formula  space group  theory  T_vis of a 10 nm film [%]
In2Au8Ge  #12  ML-r²SCAN  22.7
Sr2ZrPt4Ge3  P-4m2  ML-r²SCAN  32.7
Ag6La  #166  ML-r²SCAN  39.3
Ta2TiP  P63/mmc  ML-r²SCAN  19.8
GaZn3Pt4Ca2  #115  ML-r²SCAN  28.2
Sr2Ir6P3  P-62m  ML-r²SCAN  21.9
BeRu4Si3  #139  ML-r²SCAN  45.7
SnCoZr4  #124  ML-r²SCAN  24.6
Au2CuPd4  #166  ML-r²SCAN  27.7
AuMgCaSr  #38  ML-r²SCAN  47.3
Y5Se4  R-3m  ML-r²SCAN  56.5
AuPdZn26  #12  ML-r²SCAN  10.7
InZr2B  #166  ML-r²SCAN  25.8
CuHo2Zn  #99  ML-r²SCAN  31.8
Ca2La3Si7  P-6  ML-r²SCAN  30.2
Mg9Ca3N2  #71  ML-r²SCAN  40.0
SnCu2CaAs3  #164  ML-r²SCAN  31.7
AlZnCu4  #216  ML-r²SCAN  29.2
Rh8CuZn12Y13  #12  ML-r²SCAN  28.6
Pd9Ti2Ge  #123  ML-r²SCAN  10.7
RhCa2N2  #139  ML-r²SCAN  41.5
Sn4Al3MgCa2  #115  ML-r²SCAN  15.1
Bi2Ti6Sb  #189  ML-r²SCAN  32.2
Y5ScSn3GeSb10  Pm  ML-r2SCAN+rVV10  19.9